Approximate values from a learned model for materials that may not exist (not first-principles results):

ML-RPBE gives AgPd3Mg6(1 0 2) in P2_1/m, No. 11 a RPBE ΔE_ads(*N) of 0.37 eV.
ML-HSE gives the copper vacancy in CuLa3SiSe7 in P6_3, No. 173 (remark: further charges may be stable) a (+/0) thermodynamic transition level above the valence band edge of 0.13 eV.